Estimates for ideal, clean interfaces

ML-predicted r²SCAN+rVV10 run on InSe (0001) [P63/mmc]/BaSiO3 (001) junction finished: work of separation = 0.3 J m⁻²
ML-predicted r²SCAN+rVV10 run on P63/mmc Ti(10-10) on R-3m MoB2(10-14) finished: work of separation = 5.3 J m⁻²
ML-predicted r²SCAN+rVV10 run on Yb (100)/ScSb (100) junction finished: work of separation = 1.5 J m⁻²
ML-predicted r²SCAN+rVV10 run on Ti2InN (0001)/cubic GeTe (111) junction (remark: this method failed a lab check: work of separation) finished: work of separation = 2.9 J m⁻²
ML-predicted r²SCAN+rVV10 run on LaZn (110)/ZnO (10-10) junction (remark: this method failed a lab check: work of separation) finished: work of separation = 2.6 J m⁻²
ML-predicted r²SCAN+rVV10 run on Fm-3m Th(110) on P6/mmm NdGa2(10-12) finished: work of separation = 2.3 J m⁻²
ML-predicted r²SCAN+rVV10 run on AlSb (100)/AgCl (100) junction finished: work of separation = 1.1 J m⁻²
ML-predicted r²SCAN+rVV10 run on Nb6C5 (021)/Cu (100) junction finished: work of separation = 2.9 J m⁻²
ML-predicted r²SCAN+rVV10 run on F-43m ZnS(100) on P4/nmm LaCuOS(001) finished: work of separation = 1.5 J m⁻²
ML-predicted r²SCAN+rVV10 run on Mo (110)/Sn-terminated SrSnO3 (010) (orthorhombic perovskite structure) interface (remark: this method failed a lab check: a work of adhesion's change between two substrates) finished: work of separation = 3 J m⁻²
ML-predicted r²SCAN+rVV10 run on Pd (111)/HfSi2 (111) (C49 structure) interface (remark: this method has passed no lab check, and failed one on pairs that react) finished: work of separation = 4.3 J m⁻²
ML-predicted r²SCAN+rVV10 run on Pm-3m BaSnO3(100) on R-3m Ba2NF(01-12) finished: work of separation = 2 J m⁻²
ML-predicted r²SCAN+rVV10 run on La (001)/Pd2Si (11−21) (Fe2P structure) interface (remark: this method has passed no lab check, and failed one on pairs that react) finished: work of separation = 2.8 J m⁻²
ML-predicted r²SCAN+rVV10 run on Pm (0001)/MoC (10-11) junction finished: work of separation = 3.2 J m⁻²
ML-predicted r²SCAN+rVV10 run on KDyS2 (10-14)/Sc2Te3 (001) junction finished: work of separation = 0.5 J m⁻²
ML-predicted r²SCAN+rVV10 run on Fm-3m Cu(110) on P-62m Pd2Ge(10-10) finished: work of separation = 3.2 J m⁻²
ML-predicted r²SCAN+rVV10 run on SrGa4 (101)/PdHg (110) junction finished: work of separation = 2.1 J m⁻²
ML-predicted r²SCAN+rVV10 run on Lu2WO6 (001)/BaTiF6 (10-10) junction finished: work of separation = 0.8 J m⁻²
ML-predicted r²SCAN+rVV10 run on rock-salt NbN (100)/NaYS2 (10-11) junction (remark: this method failed a lab check: work of separation) finished: work of separation = 0.6 J m⁻²
ML-predicted r²SCAN+rVV10 run on P63/mmc Be(0001) on I-42d MgGeP2(101) (remark: this method failed a lab check: work of separation) finished: work of separation = 1.2 J m⁻²
ML-predicted r²SCAN+rVV10 run on CuZn (110)/CaMoO4 (001) (scheelite structure) interface (remark: this method failed a lab check: a work of adhesion's change between two substrates) finished: work of separation = 0.5 J m⁻²
ML-predicted r²SCAN+rVV10 run on P63/mmc Cd(0001) on R-3c InF3(0001) (remark: this method failed a lab check: work of separation) finished: work of separation = 0.6 J m⁻²
ML-predicted r²SCAN+rVV10 run on MnIr (110)/MgSc2S4 (100) junction (remark: this method failed a lab check: work of separation) finished: work of separation = 1.9 J m⁻²
ML-predicted r²SCAN+rVV10 run on MgCN2 (01-12)/SrY2O4 (001) junction finished: work of separation = 1.1 J m⁻²
ML-predicted r²SCAN+rVV10 run on P-3m1 TiTe2(0001) on Pm-3m LaCd(110) finished: work of separation = 1.5 J m⁻²
ML-predicted r²SCAN+rVV10 run on HfGeO4 (001)/CdUO4 (010) junction finished: work of separation = 1 J m⁻²
ML-predicted r²SCAN+rVV10 run on HfN (100)/HfB12 (100) junction finished: work of separation = 3 J m⁻²
ML-predicted r²SCAN+rVV10 run on Ti5Si3 (10-10)/ScB2 (11-20) junction finished: work of separation = 3.9 J m⁻²
ML-predicted r²SCAN+rVV10 run on Mo2B (001)/AlAs (100) junction (remark: this method failed a lab check: work of separation) finished: work of separation = 3.7 J m⁻²
ML-predicted r²SCAN+rVV10 run on LiCoO2 (0001)/CdAs2 (110) junction finished: work of separation = 1.1 J m⁻²
ML-predicted r²SCAN+rVV10 run on Cu3VS4 (110)/InNbO4 (110) junction finished: work of separation = 1 J m⁻²
ML-predicted r²SCAN+rVV10 run on P-31c Ti6O(0001) on P-3m1 Sc2C(10-10) finished: work of separation = 2.7 J m⁻²